These calculated values have been blurred a little, so none is exact

formula & space group & case & method & remark & result \\
\hline
α-Al2O3 & R-3c & pair made of a Zn atom occupying an Al lattice site and a Zn atom occupying an Al lattice site & approximate HSE06 hybrid DFT & - & transition level above valence band (0/-1) 1.2 eV \\
zinc-blende BN & - & interstitial Zr (Zr_{i}) diffusion, +2 charge state & approximate r2SCAN meta-GGA & - & migration barrier (in all three dimensions) 3.55 eV \\
InGaZnO4 & P2/m & Hf on In's site next to a vacancy of Zn, an ordered alloy & approximate HSE06 hybrid DFT & - & binding energy (positive if they attract) (Hf_In(+1) + v_Zn(-2) → Hf_In–v_Zn(-1)) 0.98 eV \\
4H-CSi & - & pair made of a S atom occupying a C lattice site and a P atom occupying a Si lattice site & approximate HSE06 hybrid DFT & - & binding energy (positive if they attract) (Fermi level at mid-gap) -0.62 eV \\
HfO4Zr & Pc & pair made of an Y atom occupying a Hf lattice site and a La atom occupying a Zr lattice site, ordered alloy & approximate HSE06 hybrid DFT & - & binding energy (positive if they attract) (Fermi level at mid-gap) -0.23 eV \\
rutile O2Sn & - & interstitial K (K_{i}) diffusion, +1 charge state & approximate r2SCAN meta-GGA & - & migration barrier (along [0 0 1]) 0.63 eV \\
o-HfO2 & Pca2_1 & pair made of a Mg atom occupying a Hf lattice site and a Mg atom occupying a Hf lattice site & approximate HSE06 hybrid DFT & Mg_Hf–Mg_Hf(-4) may not be converged & transition level above valence band (-2/-4) 1.25 eV \\
hexagonal GaN & - & pair made of a N self-interstitial and a Fe atom occupying a Ga lattice site & approximate HSE06 hybrid DFT & - & transition level below conduction band (+1/0) 1.53 eV \\